Estimated by a model fitted to DFT

Task: estimate the ML-r2SCAN+rVV10 result for a K(111)/Mg2Ge(111) junction (remark: this method failed a lab check: work of separation).
Answer: W_sep 0.46 J m⁻²

Q: What does ML-r2SCAN+rVV10 give for a NbSe2(0001)/CaSnF6(01-12) junction (remark: this method failed a lab check: work of separation)?
A: The W_sep is 0.14 J m⁻².

Q: What does ML-r2SCAN+rVV10 give for a MgAg(110)/C-type Pr2O3(110) junction (remark: this method failed a lab check: work of separation)?
A: The W_sep is 1.13 J m⁻².

Q: What does ML-r2SCAN+rVV10 give for a TiSi2(001) (Fddd)/Bi2Se3(0001) junction (remark: this method failed a lab check: work of separation)?
A: The W_sep is 0.79 J m⁻².

Task: estimate the ML-r2SCAN+rVV10 result for a hexagonal La(0001)/BaSe(100) junction (remark: this method failed a lab check: work of separation).
Answer: W_sep 0.81 J m⁻²

Task: estimate the ML-r2SCAN+rVV10 result for P42/mnm CoGa3(100) on F-43m InP(110) (remark: this method failed a lab check: work of separation).
Answer: W_sep 1.47 J m⁻²

Task: estimate the ML-r2SCAN+rVV10 result for Hf(0001) deposited on WSi2(001) (remark: this method has passed no lab check, and failed one on pairs that react).
Answer: W_sep 4.31 J m⁻²

Task: estimate the ML-r2SCAN+rVV10 result for a TbZn(100)/Ta2N(11-2-1) junction.
Answer: W_sep 3.34 J m⁻²

Task: estimate the ML-r2SCAN+rVV10 result for a Sb2Te(0001)/hexagonal Co(10-11) junction.
Answer: W_sep 1.75 J m⁻²

Task: estimate the ML-r2SCAN+rVV10 result for Im-3m Nb(110) on Im-3m Mo(110).
Answer: W_sep 5.18 J m⁻²

Task: estimate the ML-r2SCAN+rVV10 result for a HgF2(111)/K2PtCl6(111) junction.
Answer: W_sep 0.44 J m⁻²

Q: What does ML-r2SCAN+rVV10 give for P4/mmm TiAlN2(001) [rock salt (100)] on P63/mmc Co(10-10)?
A: The W_sep is 3.35 J m⁻².

Q: What does ML-r2SCAN+rVV10 give for a ZrMo2(111)/ThNi2(0001) junction?
A: The W_sep is 4.78 J m⁻².

Q: What does ML-r2SCAN+rVV10 give for a Hf3Te2(001)/SrGeO3(11-1) junction (remark: this method failed a lab check: work of separation)?
A: The W_sep is 0.41 J m⁻².

Task: estimate the ML-r2SCAN+rVV10 result for a Pd16S7(110)/RbLaS2(10-14) junction (remark: this method failed a lab check: work of separation).
Answer: W_sep 1.25 J m⁻²

Task: estimate the ML-r2SCAN+rVV10 result for Ce(111) deposited on VN(001) (remark: this method has passed no lab check, and failed one on pairs that react).
Answer: W_sep 2.65 J m⁻²